crystalline Zn deposited on a-HfO₂, with 2 O/nm² at the interface / ML-r2SCAN (remark: a learned potential made the glass; this method failed a lab check) / WF_eff 4.36 eV